These calculated values have been blurred a little, so none is exact

formula & symmetry & case & theory & remark & result \\
\hline
WSe2 & P63/mmc & Cr migration by the interstitial mechanism, bulk 2H, charge +1, unpaired electrons: 5 & approximate r²SCAN & - & migration barrier (within the (0 0 1) plane) 0.61 eV \\
GeO2 & P42/mnm & In migration by the interstitial mechanism, rutile, charge +3 & approximate HSE06 & In r2SCAN a form with the displaced host atom further from the guest, or the host further rearranged, lies up to 0.5 eV below the lowest compact form & migration barrier (along [0 0 1]) 0.7 eV \\
ordered crystalline IGZO & - & Ti diffusing interstitially, q=+4 & approximate HSE06 & In r2SCAN a form with the displaced host atom further from the guest, or the host further rearranged, lies up to 0.9 eV below the lowest compact form & migration barrier (along [0 1 0]) 2.03 eV \\
bcc tungsten & - & diffusion of W-site Zr via W vacancies & approximate r²SCAN & - & migration barrier (in all three dimensions) 1.44 eV \\
rhombohedral yttrium oxyfluoride & - & Ta diffusing interstitially, q=+5 & approximate r²SCAN & In r2SCAN a form with the displaced host atom further from the guest, or the host further rearranged, lies up to 0.3 eV below the lowest compact form; In r2SCAN the search met a form with two or more host atoms on other elements' sites, 3.6 eV under the path's top; The r2SCAN search in 96 sites also met a path whose top is at only about 2.0 eV & migration barrier (within the (0 0 1) plane) 3.9 eV \\
ZrSiO4 & I41/amd & Ca migration by the interstitial mechanism, zircon-type, charge +2 & approximate r²SCAN & - & migration barrier (along [0 0 1]) 0.1 eV \\
ordered ferroelectric HZO & - & Co diffusing interstitially, q=0, unpaired electrons: 1 & approximate r²SCAN & - & migration barrier (along [1 0 0]) 1.23 eV \\
orthorhombic disilicon dinitride oxide & - & Mn diffusing interstitially, q=+2, unpaired electrons: 5 & approximate HSE06 & - & migration barrier (along [0 0 1]) 0.93 eV \\